{"compound": "CuInS4Si", "space_group": "I-4", "method": "ML-r2SCAN", "mean lattice thermal conductivity with one isotope of each element at 300 K by the Boltzmann equation in r2SCAN [W/(m K)]": 8}
{"compound": "Ca2SSe2TeZn2", "space_group": "C2/m", "system": "at a temperature of 300 K", "method": "ML-r2SCAN", "isotopically pure lattice thermal conductivity [W/(m K)]": 2.1}
{"compound": "Rb2TlAlO4", "space_group": "I-4", "system": "temperature: 300", "method": "ML-r2SCAN", "mean lattice thermal conductivity with one isotope of each element at 300 K by the Boltzmann equation in r2SCAN [W/(m K)]": 1.2}
{"compound": "Bi8SiF6", "space_group": "P1", "system": "at 300 K", "method": "ML-r2SCAN", "isotopically pure lattice thermal conductivity [W/(m K)]": 0.7}
{"compound": "AuCs10STe6Tl", "space_group": "R3", "system": "at a temperature of 300 K", "method": "ML-r2SCAN+rVV10", "isotopically pure lattice thermal conductivity [W/(m K)]": 0.26}
{"compound": "low-temperature GaLiO6Si2 clinopyroxene", "system": "temperature: 300", "method": "ML-r2SCAN", "mean lattice thermal conductivity with one isotope of each element at 300 K by the Boltzmann equation in r2SCAN [W/(m K)]": 4}
{"compound": "CuKO4Y2", "space_group": "P-3m1", "method": "ML-r2SCAN", "mean lattice thermal conductivity with one isotope of each element at 300 K by the Boltzmann equation in r2SCAN [W/(m K)]": 10}
{"compound": "Mg3N8W2Zn3", "space_group": "C2/c", "method": "ML-r2SCAN+rVV10", "mean lattice thermal conductivity with one isotope of each element at 300 K by the Boltzmann equation in r2SCAN [W/(m K)]": 17}